Estimated by a model fitted to DFT

Task: estimate the ML-predicted HSE06 hybrid DFT result for lanthanum incorporated on the hafnium sublattice adjacent to vanadium in an interstitial position in m-hafnium dioxide.
Answer: binding energy (positive if they attract) (Fermi level at the host's own trapped hole's level) 0.02 eV

Task: estimate the surrogate HSE06 result for In on the Ga sublattice with the Al-on-Ga substitution as its nearest neighbour in zinc-blende GaSb.
Answer: energy released by the reaction Al_Ga(0) + In_Ga(0) → Al_Ga–In_Ga(0) -0.01 eV

Q: What does ML-HSE06 give for a single Br atom replacing O and substitutional I on the O site on neighbouring sites in corundum (Al2O3)?
A: The Fermi-level-dependent binding energy at the conduction band's bottom is 0.71 eV.

Task: estimate the ML-HSE06 result for F on O's site next to Re on Hf's site in Hf0.5Zr0.5O2 in hafnia's polar orthorhombic form, with Hf and Zr in alternate (001) planes.
Answer: complex binding energy, F_O(+1) + Re_Hf(+1) → F_O–Re_Hf(+2) -0.2 eV

Q: What does estimated HSE06 give for the Mg_Cd-Mn_Cd pair in zinc-blende CdTe?
A: The defect-pair binding energy for Mg_Cd(0) + Mn_Cd(-1) → Mg_Cd–Mn_Cd(-1) is 0.03 eV.

Q: What does surrogate HSE06 give for the nearest-neighbour pair of Cl substituting for F and the P-on-F substitution in fluorite CaF2?
A: The binding energy (positive if they attract) (Cl_F(0) + P_F(+2) → Cl_F–P_F(+2)) is 1.79 eV.

Task: estimate the surrogate HSE06 result for Ge on the Zr site next to an In atom occupying a Zr site in monoclinic ZrO2 (P21/c).
Answer: binding energy, neutral complex from neutral partners 0.47 eV

Task: estimate the ML-HSE06 result for the nearest-neighbour pair of Re occupying one Ga site and a vacancy left by a missing N atom in wurtzite GaN.
Answer: binding energy of the 0 complex 2.01 eV

Task: estimate the ML-estimated HSE06 result for the Ti-on-Zr substitution in the first coordination shell of B at a site normally held by Si in zircon-type ZrSiO4.
Answer: binding energy of the complex formed via B_Si(-1) + Ti_Zr(-1) → B_Si–Ti_Zr(-2) -0.3 eV

Task: estimate the surrogate HSE06 result for a complex of a single Si atom replacing W and one Mo atom in place of a host W atom at nearest-neighbour separation in 2H-WSe2.
Answer: energy released by the reaction Mo_W(0) + Si_W(-2) → Mo_W–Si_W(-2) -0.18 eV

Task: estimate the ML-estimated HSE06 result for a complex of Ga in place of one Si atom and a S atom occupying a Si site in 4H-SiC.
Answer: pair binding energy (Ga_Si(-1) + S_Si(+1) → Ga_Si–S_Si(0)) 0.62 eV

Task: estimate the ML-estimated HSE06 result for the nearest-neighbour pair of a single Mn interstitial and N at an interstitial site in diamond cubic Si.
Answer: binding energy (positive if they attract) (Mn_i(+1) + N_i(-1) → Mn_i–N_i(0)) 2.37 eV